Predictions of a model fitted to DFT (not first-principles results):

Task: estimate the ML-r2SCAN+rVV10 result for MoS2 monolayer contacted by VS2.
Answer: W_ad (unrelaxed) 0.33 J/m2

Q: What does ML-r2SCAN+rVV10 give for Sb2Te3 monolayer contacted by CoSi2(110)?
A: The W_ad (unrelaxed) is 1.19 J/m2.

Q: What does ML-r2SCAN+rVV10 give for PbI2 monolayer contacted by Ru(10-10)?
A: The W_ad (unrelaxed) is 1.03 J/m2.

Q: What does ML-r2SCAN+rVV10 give for SnS2 monolayer contacted by Re(10-10)?
A: The W_ad (unrelaxed) is 7.59 J/m2.

Task: estimate the ML-r2SCAN+rVV10 result for GaSe monolayer contacted by Cd(10-10).
Answer: W_ad (unrelaxed) 0.30 J/m2

Q: What does ML-r2SCAN+rVV10 give for ZrSe2 monolayer contacted by Rh(111)?
A: The W_ad (unrelaxed) is 1.57 J/m2.

Q: What does ML-r2SCAN+rVV10 give for monolayer PtS2 on Sc(0001)?
A: The W_ad (unrelaxed) is 5.45 J/m2.

Q: What does ML-r2SCAN+rVV10 give for monolayer BiOCl on graphite?
A: The W_ad (unrelaxed) is 0.25 J/m2.

Q: What does ML-r2SCAN+rVV10 give for α-In2Se3 monolayer (octahedral In down) contacted by Zr(10-10)?
A: The W_ad (unrelaxed) is 6.34 J/m2.

Q: What does ML-r2SCAN+rVV10 give for Bi2Se3 monolayer contacted by NbS2?
A: The W_ad (unrelaxed) is 0.27 J/m2.

Task: estimate the ML-r2SCAN+rVV10 result for MoSi2N4 monolayer contacted by Td-MoTe2.
Answer: W_ad (unrelaxed) 0.27 J/m2

Q: What does ML-r2SCAN+rVV10 give for ZrS2 monolayer contacted by Rh(100)?
A: The W_ad (unrelaxed) is 2.31 J/m2.